A fitted model's guesses for real and hypothetical materials:

| compound | space group | case | method | remark | result |
|---|---|---|---|---|---|
| Ta(110) on a NbSi2(11−21) (C40 structure) substrate | - | - | ML-r²SCAN+rVV10 | this method failed a lab check | ideal work of separation (W_sep) 4.48 J/m^2 |
| triclinic Y2TeSe2 | P-1, No. 2 | (-431)-oriented surface | an ML model of the study of adsorption in HSE06 (starting from r²SCAN+rVV10's structures) | - | HSE06 adsorption energy of S -0.06 eV |
| Si0.81N0.19 glass (ρ = 2.742 g/cm³) | - | - | ML-r²SCAN+rVV10 | a learned potential made the glass | formation energy relative to the pure elements -0.10 eV per atom |
| Pd6AuIn | C2/m | - | ML-HSE06 hybrid DFT | - | estimated E_g 0.00 eV |
| monoclinic Ge3NpSe2Cl6 | C2/m, No. 12 | - | ML-r²SCAN+rVV10 | - | hole mass 1.06 mₑ |
| AlCu3 | Pm-3m | (111) surface | ML-RPBE | - | E_ads(N) from RPBE 0.71 eV |
| monoclinic CaCrO5P | C2/c, No. 15 | 300 K | ML-r²SCAN+U | - | lattice thermal conductivity without isotope scattering 4.1 W/mK |
| monoclinic SnZr2O5 | P21, No. 4 | (10-3)-oriented surface, from the bulk band edges | ML-HSE06 hybrid DFT | - | ionization energy 5.67 eV |
| tetragonal AgNdTe2 | P-421m, No. 113 | - | ML-r²SCAN+rVV10 | - | formation energy per atom -1.11 eV per atom |
| orthorhombic TiGa2MgO6 | Pna21, No. 33 | - | ML-r²SCAN+rVV10 | - | incompressibility 176 GPa |
| trigonal SbSiSe3 | P-31m, No. 162 | - | ML-HSE06 hybrid DFT | - | estimated E_g 0.92 eV |
| BaSrPdGa | P2/m | - | ML-r²SCAN+rVV10 | - | elastic shear modulus 6.6 GPa |
| LuBa3IrO6 | C2 | - | ML-r2SCAN meta-GGA | - | formation energy per atom -2.68 eV per atom |
| TaC2O6 | Pbam | - | ML-r2SCAN meta-GGA | - | electron band mass 1.28 mₑ |
| rhombohedral NdAlO3(0001)/cubic C(100) heterostructure, lattice match 3 | - | - | ML-r²SCAN+rVV10 with HSE06 band edges | 4f levels left out | hole barrier from NdAlO3 into C -2.74 eV |
| trigonal MoPdCaO6 | P312, No. 149 | - | ML-r2SCAN meta-GGA | - | estimated E_g 1.70 eV |